Values estimated by a neural network for real and hypothetical materials (not simulated directly)

Calculations on the (201) surface of RbPb2IBr4 [P-1] with ML-r2SCAN yield a surface formation energy of 0.13 J/m².
Calculations on rhombohedral Pt4Ag4Ga(0001) surface [R-3m] with ML-r2SCAN yield a surface formation energy of 1.03 J/m².
With ML-r2SCAN+rVV10, we obtain for rhombohedral Ca5Sb2(11-23) surface [R-3m] a surface formation energy of 0.58 J/m².
With ML-r2SCAN+rVV10, we obtain for orthorhombic Sc6Au5Cd(081) surface [Cmmm] a surface formation energy of 1.48 J/m².